These calculated values have been blurred a little, so none is exact.

Next is an atom of gallium inserted among 3 Ti and 5 Ge neighbours in a void of the amorphous Ti0.50Ge0.50 contact film on Ge (sample no. 1, site no. 1), where approximate r2SCAN (VASP, unrelaxed) puts the segregation energy relative to the bulk at about 0.39 eV.
In the approximate r2SCAN (VASP, relaxed) description of S for Si in the film (site 12, with 7 Ti as neighbours) at a contact of amorphous Ti0.50Si0.50 on Si, sample 13, the segregation energy relative to the bulk is -2.96 eV.
Approximate r2SCAN (VASP, relaxed) predicts the segregation energy relative to the bulk for P-doped a-Ti0.50(Si,Ge)0.50/Si0.5Ge0.5 contact sample 4 (dopant on Si site 1, plane 3, coordination: 3 Ge + 1 Si) to be -0.38 eV.
Applied to an amorphous Ni0.50Ge0.50 contact on Ge (sample 2) with B in place of the Ge atom at site 11 in the film (adjacent to 5 Ni and 2 Ge), approximate HSE06 with spin–orbit coupling gives the segregation energy relative to the bulk as -0.2 eV.
The approximate r2SCAN (Ansatz, on VASP's structure) result for the segregation energy relative to the bulk of Al_Si at the a-Ti0.50Si0.50/Si contact (plane 4, site 4, 4 Si neighbours, sample 9) is about -0.71 eV.
[approximate r2SCAN (VASP, unrelaxed)] The segregation energy relative to the bulk for P_Si at the a-Ti0.50Si0.50/Si contact (plane 4, site 7, 4 Si neighbours, wide sample 5) is about -0.4 eV.
At the approximate HSE06 with spin–orbit coupling level, the segregation energy relative to the bulk for Sn_Si at the a-Ti0.50Si0.50/Si contact (plane 3, site 1, 4 Si neighbours, wide sample 7) is about 0.08 eV.
